These calculated values have been blurred a little, so none is exact

m-hafnium dioxide, C–C defect pair (C_{O}–C_{O}) / approximate HSE06 (remark: a level of C_O–C_O may be missing) / ε(+1/0) − E_v 3.4 eV
monoclinic HfZrO₄ (hafnium zirconate) (space group #7), N–C defect pair (N_{O}–C_{O}), chemically ordered alloy / approximate HSE06 (remark: the host may rearrange around C_O–N_O(+7); C_O–N_O(+7) may not be converged; the host may rearrange around C_O(+6); C_O(+6) may not be converged; a level of C_O–N_O may be missing) / pairing energy for C_{O}⁺⁶ + N_{O}⁺¹ -> (C_{O}–N_{O})⁺⁷ (energy released on pairing) 0.52 eV
wurtzite gallium(III) nitride, Ge–Cd defect pair (Ge_{Ga}–Cd_{Ga}) / approximate HSE06 / pairing energy for Fermi level at the conduction band minimum (energy released on pairing) 0.66 eV
4H-carborundum (space group #186), P–C defect pair (P_{Si}–C_{Si}) / approximate HSE06 / pairing energy for Fermi level in the middle of the gap (energy released on pairing) 0.15 eV
α-quartz silicon dioxide, Bᵢ diffusion, triply positive / approximate r2SCAN / migration barrier height along [0 0 1] 0.77 eV
corundum aluminium oxide, La–vacancy pair moving on the Al sublattice, triply negative / approximate HSE06 (remark: The lowest form has the vacancy as far from the guest as the definition allows, so they may repel, and be kept together only by the definition) / ΔE_m for 3D migration 2.65 eV